TlMo3Cl9 [P-3] / ML-r2SCAN+U and HSE06 / total (electronic + ionic) dielectric constant: 8.2
YScTe2Se2 [P2_1/c] / ML-HSE / total (electronic + ionic) dielectric constant: 24.4
FePdF7 [Pnn2] / ML-r2SCAN and HSE06 / total (electronic + ionic) dielectric constant: 6.42
Nb2O5 (niobium(V) oxide) [P4/n] / ML-HSEsol / total (electronic + ionic) dielectric constant: 27.3
Mg2SiGeAs4 [I-4] / ML-r²SCAN / total (electronic + ionic) dielectric constant: 11.5
RbLaW2O8 (rubidium lanthanum tungstate) [P2_1/c] / ML-r²SCAN / total (electronic + ionic) dielectric constant: 12.8
CuAs2O6 [Pbcn] / ML-r2SCAN+U, with HSE06's ε∞ / total (electronic + ionic) dielectric constant: 11.3
Sc4SiSn2B2O15 [Cc] / ML-r²SCAN / total (electronic + ionic) dielectric constant: 13.9